TbFeS3 [Pnma] by ML-r2SCAN+U → transverse wave speed cT 2.82 km/s
CaRb3F5 [#140] by ML-DFT-r2SCAN → ω_max 472 cm^-1
Nb3FeV12 [#47] by ML-DFT-r2SCAN → Poisson coefficient 0.385
Pd6NbNi [#123] by ML-DFT-r2SCAN → position of the lowest plasmon resonance 8.7 eV
BaTeF7 [#14] by ML-r2SCAN+U → amorphous limit of the lattice thermal conductivity 0.582 W/mK
Pd2Cr [#63] by ML-DFT-r2SCAN → fraction of daylight transmitted by a 10-nm-thick film 22.1 %
NiIn2Ti12Mg [#13] by ML-DFT-r2SCAN → maximum magnetic moment on an individual atom 0.92 μB
ordered In0.8Al0.2 [#125], Vac_Al[0] center, aluminum chemical potential at its upper limit by ML-DFT-r2SCAN → formation energy before relaxation 0.57 eV
TaYO4 [#65] by ML-DFT-HSE06 → predicted min. direct gap 4.73 eV
Cu(001) on NbC(110) (rock salt structure) by ML-r2SCAN+rVV10 (remark: this method failed a lab check) → wetting angle θ 44 deg
FeMg2SrH8 [#164] by ML-DFT-r2SCAN → sub-bandgap reflectance 0.115
CuSeO4 [#15] by ML-DFT-r2SCAN → Eb (electron polaron) 201 meV
AlYBr3O [#194] by ML-r2SCAN+rVV10 shifted to the HSE06 gap → static index of refraction (electronic only) 1.99
AlAuPd5 [#123] by ML-DFT-r2SCAN → position of the lowest plasmon resonance 17.2 eV
Cu2MgSc2 [#166] by ML-r2SCAN+rVV10 → CIELAB lightness L* 76.4
BaAs2SiO8 [#147], at a temperature of 300 K by ML-DFT-r2SCAN → lattice thermal conductivity of a polycrystal with 100 nm grains 2.83 W/mK